Estimates, from a fitted model

Columns: ML-estimated band gap energy [electronvolts]; ML-estimated optical dielectric constant; ML-estimated Debye temperature Θ_D [K]; ML-estimated hardness [GPa]; ML-estimated heat conductivity [W/(cm K)]
GaSb₀.₉As₀.₁: 0.65 14 280 4.47 0.121
potassium hexachlorotantalate(V): 3.53 3.2 140 0.93 0.0082
P₂Se₅Sr₂: 2.05 6.4 200 1.76 0.0103
holmium zirconium molybdenum selenide (Ho₂Zr₂Mo₇Se₂₈): 0.94 9 190 1.92 0.0099
GaP₀.₁N₀.₉: 2.87 5.6 600 15.6 0.340
Sr₀.₈La₀.₂Ti₀.₈₇Fe₀.₁₃O₃: 2.57 5.1 530 7.7 0.0195
Ge0.5Sn0.5Se: 0.95 14 200 0.98 0.0097
cesium nickel hydride (CsNiH₃): 2.78 3.8 190 1.89 0.085
Cs₂ZnSi₀.₀₆Ge₂.₉₄Te₈: 1.07 7.2 130 1.48 0.0058
CrSiRu₂: 0.18 27 540 10.9 0.091
BaPr₀.₉₅Au₀.₀₅CuS₃: 2.17 6.0 260 2.67 0.0098
zinc aluminum gallium oxide (ZnAl₁.₄₃Ga₀.₅₇O₄): 5.83 3.2 680 13.6 0.084
mercury chromium manganese oxide (Hg₂.₆₃Cr₀.₀₀₆₉Mn₀.₂₂₃₁O₄): 1.99 5.9 160 1.84 0.0149
rubidium sodium iodide (Rb₀.₈Na₀.₂I): 5.49 2.7 120 0.145 0.0097
zinc copper oxide (Zn₀.₂Cu₀.₈O): 1.67 6.1 350 4.60 0.0489
Cc Au₀.₀₆Cu₁.₉₄GeSe₃: 0.88 13 240 2.59 0.0122